This document contains no calculations or measurements, only machine-learned estimates of what each named method would give. Some random noise has been added.

Going by surrogate r2SCAN+rVV10, the relaxed film-substrate work of separation for the Be(0001)/MgF2(101) (rutile structure) boundary decorated with S at 5.9 atoms per nm² (remark: this method failed a lab check: a work of adhesion's change between two substrates) should be 0.5 J/m2.
Checked the surrogate r2SCAN relaxed adhesion energy (work per area to split the interface, minimized over which surface keeps the impurity) for a film of Cu(111) on RhSi(001) (FeSi structure) with F impurities at 1.1e15 cm⁻² at the interface (remark: not checked against measurements) and got 0.1 J/m2.
System: Cu(001) deposited over F at a dose of 3.4e14 cm^-2 on ruthenium diboride-type RuB2(110) (remark: not checked against measurements); functional: surrogate r2SCAN; relaxed work of separation (cost per unit area of detaching the film, with the impurity on the more favourable face): 1.7 J/m2.
For the Al(001)/Ti-ended aluminium diboride-type TiB2(0001) interface after the addition of 9.5e14 H atoms per square centimetre (remark: not checked against measurements), surrogate r2SCAN gives the relaxed separation energy per unit area as 1.9 J/m².
When Pt(001)/matlockite-type BiOCl(001) with Zr at a coverage of 0.60 ML between film and substrate (remark: this method failed a lab check: a work of adhesion's change between two substrates) is treated with surrogate r2SCAN+rVV10, the relaxed separation work is 1.3 J/m2.
Based on surrogate r2SCAN+rVV10, the relaxed work of adhesion for an overlayer of Ir(111) on HfO2(101) (tetragonal zirconia structure) with a sheet density of 4.5e14 S atoms per cm² at the buried interface (remark: this method failed a lab check: a work of adhesion's change between two substrates) is estimated at 0.5 J/m2.
Evaluating the separation energy per unit area (after relaxation, impurity kept on the side that minimizes the energy) for the NiAl(110)-on-LaScO3(100) (orthorhombic perovskite structure) interface carrying an amount of Zr equivalent to 0.25 ML (remark: not checked against measurements) with surrogate r2SCAN gives 1.1 J/m2.
Using surrogate r2SCAN, we find that the relaxed interfacial work of separation for the Pb(001)-on-NiSi(111) (MnP structure) interface carrying 11.4 atoms/nm² of B (remark: not checked against measurements) is 0.5 J/m².
The surrogate r2SCAN result for the work of separation (relaxed, with the impurity staying on whichever surface gives the lower energy) of RuAl(110) in contact with CrB-type TaB(111) across an interface containing H impurities at 6.9e14 cm⁻² (remark: not checked against measurements) is 3.15 J/m².
What does surrogate r2SCAN give for the relaxed work of separation (cost per unit area of detaching the film, with the impurity on the more favourable face) of a layer of Pb(111) on a substrate of tungsten carbide-type TaN(10-10) with O at a coverage of 1 ML sandwiched between them (remark: not checked against measurements)? 0.49 J/m2.
We consider a film of Pt(111) on fluorite-type CaF2(111) with 1.2e15 atoms/cm² of F at the interface (remark: this method failed a lab check: a work of adhesion's change between two substrates), for which the surrogate r2SCAN+rVV10 relaxed film-substrate work of separation is 0.5 J/m².
In the case of Ag(001)/rutile-type SnO2(110) with an amount of C equivalent to 0.91 ML between film and substrate (remark: this method failed a lab check: a work of adhesion's change between two substrates), the relaxed adhesion energy (work per area to split the interface, minimized over which surface keeps the impurity) from surrogate r2SCAN+rVV10 is about 0.70 J/m2.
Surrogate r2SCAN+rVV10 puts the relaxed separation work (lower of the values for leaving the impurity on the film or on the substrate) for a film of Sb(0001) on Sr-ended cubic perovskite-type SrMoO3(001) with B impurities at 9.6e14 cm⁻² at the interface (remark: this method has passed no lab check, and failed one on pairs that react) at 0.7 J/m².
Estimated film-substrate work of separation (including relaxation, with the impurity remaining on the surface where it is more stable) for the Hf(0001)/HfO2(111) (baddeleyite structure) interface after the addition of N at a dose of 7.5e14 cm^-2 (remark: this method failed a lab check: a work of adhesion's change between two substrates) (surrogate r2SCAN+rVV10): 2.34 J/m².
Density functional theory with surrogate r2SCAN puts the relaxed separation work for rock salt-type NaF(001) coated with W(110), with F at a dose of 7.2e14 cm^-2 at the boundary (remark: not checked against measurements) at 0.22 J/m².
Estimated relaxed work of separation (cost per unit area of detaching the film, with the impurity on the more favourable face) for Sb(0001) in contact with Re-ended ReB2(0001) (rhenium diboride structure) across an interface containing 3.4 N atoms per square nanometre (remark: this method has passed no lab check, and failed one on pairs that react) (surrogate r2SCAN+rVV10): about 1.3 J/m².
The surrogate r2SCAN+rVV10 functional places the relaxed separation work (lower of the values for leaving the impurity on the film or on the substrate) for an interface holding H impurities at 1.1e15 cm⁻² between AgMg(110) and Mg-ended MgB2(0001) (aluminium diboride structure) (remark: this method has passed no lab check, and failed one on pairs that react) at 0.9 J/m2.
Entry for the Ta(110)/tetragonal zirconia-type ZrO2(001) stack with 7.7 atoms/nm² of S between the layers (remark: not checked against measurements): surrogate r2SCAN work of separation (relaxed separated slabs minus the joined interface, per unit area, with the impurity on its preferred side) = about 0.2 J/m2.
